Within ML-r²SCAN, Co1 K1 Mn1 Na1 Se3 (space group P2₁/m) is found to have a maximum magnetic moment on an individual atom of 4.0 μB.
Within ML-r²SCAN+rVV10, Ba(110) on Sr2TiO4(001) (K2NiF4 structure) is found to have a film–substrate separation of 2.56 Å.
Within ML-r²SCAN, intermetallic Ca₆Ti₂Ga₃Rh₅ (space group R3m) is found to have a ⟨ε2^inter⟩ (800–2500 nm) of 31.9.
Within ML-r²SCAN, CaCeO3 (space group C2/c) (at 300 K) is found to have a phonon thermal conductivity κph in grains of size 100 nm of 3.02 W/(m·K).
Within ML-r²SCAN+U shifted to the HSE06 gap, Sr₅FeLi₄Se₁₅ (strontium iron lithium selenide) (space group P2₁) is found to have a long-wavelength refractive index of 2.93.
silver(I) molybdate (space group Pnma) was studied in ML-r²SCAN + spin-orbit coupling, where its CB spin splitting equals 0.0 meV.
Within ML-r²SCAN+U, Sr₃Mn₂O₇ (strontium manganese oxide) (space group I4/mmm) (absolute temperature 300 K) is found to have a median phonon scattering time for heat-carrying modes of 9.6 ps.
Within ML-r²SCAN, Mn₆Fe₃CoGe₆ (manganese iron cobalt germanide) (space group P6₃/mcm) is found to have a maximum Drude plasma frequency of 3.48 eV.
Ba4ZnF10 (space group I4/m) was studied in ML-r²SCAN, where its c-axis electron effective mass equals 0.60 m₀.
Within ML-r²SCAN with HSE06 band edges, Sr on Ca's site in Ca2Ge (space group Pnma) (in the growth that favours it most) (remark: further charges may be stable) is found to have a ΔEf(q = 0) with the Fermi energy at the VBM of 0.06 eV.
Fe1 Mo7 S1 Se15 (space group Cm) was studied in ML-r²SCAN+rVV10, where its volumetric mass density equals 6.52 g/cm3.
C₄H₄AgF₄Na₂NbO (space group Cmce) was studied in ML-r²SCAN+rVV10, where its energy separation between the two lowest conduction bands equals 0.00 eV.
InZn5 (space group Cmmm) was studied in ML-r²SCAN, where its ⟨ε2^inter⟩ (800–2500 nm) equals 48.5.
Ti2Ru3Ga (space group P4/mmm) was studied in ML-r²SCAN, where its interband ε2 at 0.75 eV equals 12.6.
Within ML-r²SCAN+rVV10, Cs₂Ce₂PaS₆ (cesium cerium protactinium sulfide) (space group C2/m) is found to have a CB1–CB2 separation within the CBM spin channel of 0.02 eV.
TiVSe₄ (titanium vanadium selenide) (space group C2/m) was studied in ML-r²SCAN+rVV10, where its absolute value of the spin polarization at EF equals 42.6 %.